## ScNbFe₃Ni (Cm)
ML-DFT-r2SCAN results
interband contribution to ε2 at 3 eV: 18

## Eu₂SnN₂ (Im3̄m)
ML-DFT-r2SCAN results
RMS Fermi velocity: 2.2 ×10⁵ m/s

## KCa₄Mn₆Te₁₅ (Im3̄m)
ML-DFT-r2SCAN results
spin wave (SW) bandwidth WSW: 74 meV

## calcium monouranate (CaUO₄) (R3̄m)
ML-DFT-r2SCAN results
electron DOS effective mass: 11 m_e